Estimates, from a fitted model

Columns: ML-estimated highest zone-centre phonon frequency [cm⁻¹]; ML-estimated temperature of fusion [K]
dysprosium tungsten oxide (Dy<sub>2</sub>WO<sub>6</sub>) = 860 2269
RbNiGeF5 = 620 983
magnesium nickel oxide (MgNiO) = 450 1766
potassium silver nitride (KAgN<sub>2</sub>) = 1500 677
RbSSiN = 1200 1074
Rb₂TiZnS₄ = 460 1164
cadmium copper tungsten selenide (CdCu<sub>2</sub>WSe<sub>6</sub>) = 300 993
CoNbO<sub>3</sub>Zr<sub>8</sub> = 450 1981
KAlN<sub>4</sub>H<sub>8</sub> = 3400 646
sodium palladium nitride (Na<sub>2</sub>PdN<sub>2</sub>) = 850 951
Sr4.6Ba0.4As4O15 = 920 1603
LaErGe = 180 1986
ZnTiB<sub>2</sub>O<sub>6</sub> = 1200 1392
LaSbO<sub>4</sub> = 750 1971
ZnKAsO<sub>4</sub> = 900 1200
InO = 500 1596
monoclinic NaAg<sub>3</sub>Ir<sub>2</sub>O<sub>6</sub> (C2/m) = 660 1226
sodium magnesium hydride (Na<sub>2</sub>MgH<sub>9</sub>) = 2000 477
Li<sub>2</sub>NiMo<sub>2</sub>O<sub>8</sub> = 920 1292
ErZrVO6 = 890 1945
Ta-Pd-Ho compound Ta<sub>4</sub>Pd<sub>3</sub>Ho<sub>16</sub> = 170 1312
P<sub>2</sub>LaO<sub>5</sub> = 1100 1287
BiSbTeS2 = 260 917
Rb<sub>2</sub>KIn<sub>0.97</sub>Ce<sub>0.03</sub>F<sub>6</sub> = 500 1352
barium copper palladium sulfide (Ba<sub>2</sub>Cu<sub>3</sub>Pd<sub>2</sub>S<sub>7</sub>) = 370 1152
CdRh2S4 = 380 1547
Mn<sub>3</sub>As<sub>2</sub>H<sub>26</sub>C<sub>6</sub>N<sub>8</sub>O<sub>6</sub> = 2900 548
potassium iron phosphide (KFeP) = 390 1203
Sb<sub>1.63</sub>As<sub>2.37</sub> = 210 881
Bi<sub>6</sub>Fe<sub>3</sub>Sc<sub>2</sub>Pr<sub>2</sub>O<sub>18</sub> = 680 1483
PbTiO2.96F0.04 = 750 1409
TlNbCa<sub>2</sub>Si<sub>4</sub>O<sub>13</sub> = 1100 1582